These calculated values have been blurred a little, so none is exact.

We consider the V(O)-N(O) complex in cubic yttrium sesquioxide, for which the approximate r2SCAN energy of the lowest-lying structure found with net charge +1 and pair distance 4.67 Å, referenced to the closest pair is about 0.6 eV.
Within the approximate r2SCAN approximation, the energy of the lowest-lying structure found with net charge -2 and pair distance 4.54 Å, referenced to the closest pair for the La(Hf)-La(Hf) complex in monoclinic hafnium(IV) oxide (P21/c) takes the value -0.06 eV.
Approximate r2SCAN energy of the lowest-lying structure found with net charge 0 and pair distance 4.5 Å, referenced to the closest pair for the F(O)-Al(Zr) complex in hafnium zirconate (HfZrO4) (Pc, chemically ordered alloy): 0.43 eV.
For the B(C)-As(C) complex in cubic diamond (carbon), the approximate r2SCAN energy of the lowest-lying structure found with net charge 0 and pair distance 3.56 Å, referenced to the closest pair is 0.05 eV.
